Provenance: each value below was estimated by a machine-learned model emulating the named method, and none was calculated or measured. Some random noise has been added.

In the estimated r2SCAN description of the C_i defect at the amorphous Ga0.7La0.3O1.5/Si(001) interface (remark: an idealized interface; a learned potential made the glass), the segregation energy (dopant energy at the best interface site minus that inside the semiconductor) is about -0.60 eV.
The interfacial dopant segregation energy for substitutional As on the Si site at the boundary between Si(001) and a film of amorphous Sc0.9Hf0.1O1.55 (remark: an idealized interface; a learned potential made the glass), according to estimated r2SCAN, is -0.5 eV.
The estimated r2SCAN prediction for the segregation energy (best interface site versus semiconductor bulk, negative values favour pile-up) of Zr at an interstitial site sitting between the amorphous Ho0.7Si0.3O1.41N0.16 film and the Ge(001) surface (remark: an idealized interface; a learned potential made the glass) is -5.4 eV.
The segregation energy (best interface site versus semiconductor bulk, negative values favour pile-up) that estimated r2SCAN assigns to the Sc2Pt/Si(110) interface with Te substituting for Si (remark: an idealized interface) is -2.3 eV.
For the solute segregation energy (energy with the dopant at its preferred interface site less that with it in the semiconductor) for an extra N atom between lattice sites at an interface site in the HfGe/Si(110) stack (remark: an idealized interface), the estimated r2SCAN value is -2.14 eV.
Estimated dopant segregation energy (best interface site relative to the semiconductor interior, negative if the interface is preferred) for an extra W atom between lattice sites at the interface between Rh and Si(001) (remark: an idealized interface) (estimated r2SCAN): -2.3 eV.
In estimated r2SCAN, the dopant segregation energy associated with the amorphous Al2Mg2O5/Si(001) interface with one Zn atom in an interstitial position (remark: an idealized interface; a learned potential made the glass) is about -0.57 eV.
Evaluating the dopant segregation energy for one Cl atom in an interstitial position at the SiGe(001) face beneath a layer of HfSi2 (remark: an idealized interface) with estimated r2SCAN gives about -4.2 eV.
With the estimated r2SCAN functional, the bulk-to-interface segregation energy for Bi occupying one Ge site located at the Ge(110)/NbSi2 boundary (remark: an idealized interface) works out to about -1.4 eV.
